Task: estimate the ML-r2SCAN result for Ba3GaSn3W (space group P-43m, No. 215).
Answer: bulk resistivity at room temperature 154 micro-ohm cm

Q: What does ML-PBEsol+SOC give for CaMnIn4S8 (space group R3m)?
A: The bulk resistivity at room temperature is 84 micro-ohm cm.

Task: estimate the ML-r2SCAN result for Zr4MnAgMoPd14 (space group P3m1, No. 156).
Answer: bulk resistivity at room temperature 37.0 micro-ohm cm

Task: estimate the ML-r2SCAN result for MgRuSb (space group F-43m, No. 216).
Answer: bulk resistivity at room temperature 22.6 micro-ohm cm